## Au48 Ca8 Ga7 In1 (I4/mmm)
ML-DFT (r2SCAN) results
unscreened plasma frequency: 4.21 eV